# Machine-learning estimates for materials that may not exist

Task: estimate the ML-r²SCAN with HSE06 band edges result for iron substituting for scandium in Sc$_{4}$SeS$_{5}$ in #12 (remark: further charges may be stable).
Answer: transition level above valence band (0/-1) 0.83 eV

Task: estimate the ML-r²SCAN and HSE06 result for Rb$_{2}$TiMo$_{3}$O$_{12}$ in #5.
Answer: static dielectric constant 10.1

Q: What does ML-DFT-r2SCAN give for TaNi on amorphous HfSiO4 (remark: a learned potential made the glass; this method failed a lab check)?
A: The effective work function is 4.27 eV.

Q: What does ML-r²SCAN+rVV10 with HSE06 band edges give for the 1L-Sb$_{2}$Te$_{3}$/IrO$_{2}$(110) interface (remark: this method failed a lab check)?
A: The electron barrier is 0.07 eV.

Q: What does ML-DFT-r2SCAN give for CaMoO$_{4}$·H$_{2}$O in #2?
A: The shear modulus is 24.8 GPa.

Q: What does ML-DFT-r2SCAN give for a neutral tantalum vacancy in Al$_{4}$Ta$_{2}$O$_{11}$ in #2 (μ_Ta at the Ta-rich limit)?
A: The formation energy is 16.14 eV.

Task: estimate the ML-r²SCAN+rVV10 result for K$_{2}$Si$_{2}$S$_{5}$ in #15.
Answer: electron effective mass 1.17 electron masses

Task: estimate the ML-r²SCAN+rVV10 result for the 1L-MoSSe (Se side down)/TiTe$_{2}$ interface.
Answer: unrelaxed work of separation 0.28 J/m²

Q: What does ML-r²SCAN+D3 give for amorphous germanium-antimony-tellurium-selenium (25 at.% Ge, 17 at.% Sb, 25 at.% Te and 33 at.% Se) (remark: a learned potential made the glass)?
A: The predicted gap without tail states is 1.25 eV.

Task: estimate the ML-r²SCAN+rVV10 with HSE06 band edges result for FePt(001)/Cu$_{2}$O(111) (remark: this method failed a lab check).
Answer: electron barrier 0.76 eV

Task: estimate the ML-DD-RSH-CAM result for an oxygen vacancy in Sc$_{3}$IrO$_{6}$ in #148 (remark: further charges may be stable).
Answer: transition level above valence band (+1/0) 1.71 eV

Task: estimate the ML-r²SCAN+U result for Ba$_{3}$WGd$_{2}$O$_{9}$ in #164 (remark: without LO-TO splitting).
Answer: highest zone-center phonon 828 cm⁻¹

Task: estimate the ML-DFT-r2SCAN result for MoRh$_{6}$Pt$_{2}$ in #12.
Answer: plasma frequency 4.70 eV

Task: estimate the ML-r²SCAN+rVV10 with HSE06 band edges result for Ta(110) on CaZrO3(001) (orthorhombic perovskite structure).
Answer: electron barrier 1.15 eV

Q: What does ML-r²SCAN+rVV10 give for the 1L-SnO/Ca$_{2}$N interface?
A: The unrelaxed work of separation is 1.30 J/m².

Task: estimate the ML-r²SCAN+rVV10 result for KTlLiI$_{3}$ in #11.
Answer: predicted band gap 3.61 eV

Task: estimate the ML-DFT-HSE06 result for sulfur substituting for arsenic in ZnGeAs$_{2}$ in #122 (remark: further charges may be stable).
Answer: transition level above valence band (+1/0) 1.00 eV

Q: What does ML-DFT-r2SCAN give for MnCuAu$_{2}$ in #59?
A: The plasma frequency is 6.37 eV.

Task: estimate the ML-r²SCAN, quasi-harmonic to first order result for AlB$_{2}$ in #191.
Answer: mean linear thermal expansion at 300 K by r2SCAN 10.6 10⁻⁶/K

Q: What does ML-DFT-r2SCAN give for the KAgTa$_{2}$Ge$_{4}$O$_{14}$(0 0 1) surface in #4?
A: The ionization energy is 5.75 eV.

Task: estimate the ML-DFT-r2SCAN result for the Zr$_{2}$N(10$\bar{1}$1) surface in #194.
Answer: work function 3.56 eV

Task: estimate the ML-DFT-PBEsol result for the ZnSiN$_{2}$(1 1 0) surface in #122.
Answer: ionization energy 5.98 eV

Task: estimate the ML-r²SCAN with HSE06 band edges result for titanium substituting for silicon in SiS$_{2}$ in #122 (remark: further charges may be stable).
Answer: transition level above valence band (+1/0) 0.10 eV

Q: What does ML-DFT-r2SCAN give for the (Ba_Se + Se_Ba) defect complex in Ba$_{3}$Se in #223 (charge: 0)?
A: The energy to exchange two nearby atoms is 2.86 eV.

Task: estimate the ML-DFT-PBEsol result for the Cs$_{2}$Rb$_{4}$O(1 0 3) surface in #142.
Answer: work function 1.93 eV

Q: What does ML-DFT-r2SCAN give for an isolated Te solute atom in bcc Cr?
A: The heat of solution from its element is 2.24 eV.

Q: What does ML-r²SCAN+rVV10 give for Sn$_{3}$Se in #143?
A: The predicted band gap is 0.00 eV.

Q: What does ML-DFT-r2SCAN give for amorphous Ta-Ga-La-O (cation ratio Ta:Ga:La = 55:24:21) (remark: a learned potential made the glass)?
A: The static dielectric constant is 17.7.

Task: estimate the ML-DFT-r2SCAN result for the CuGa$_{2}$S$_{4}$(1 1 0) surface in #111.
Answer: surface energy 0.46 J/m²

Q: What does ML-r²SCAN+rVV10 give for BiGaCl4 in C2/c?
A: The electron effective mass is 1.07 electron masses.

Q: What does ML-DFT-r2SCAN give for BaSc$_{4}$Y$_{2}$ in #12?
A: The shear modulus is 19.2 GPa.

Q: What does ML-r²SCAN+rVV10 give for a stack of two Al$_{2}$Se$_{3}$ monolayers (remark: this method failed a lab check)?
A: The work of separation is 0.248 J/m².